Approximate values from a learned model:

Formula	Space group	Case	Theory	Activation barrier for hopping [eV]
Ba2SeO5	#62	Se interstitial migration, ion charge: 3, path: the easiest	ML-HSE06 on a learned potential's paths	0.6
SrGd2O6	P-31m	O migration by the interstitial mechanism, path: the easiest	ML-r²SCAN on a learned potential's paths	1.2